Properties predicted by machine learning for real and hypothetical materials (not calculations)

When Cs3KPb2F9 [P-3m1] is calculated with ML-r²SCAN+U, the plasma energy ħω_p is 0.77 eV.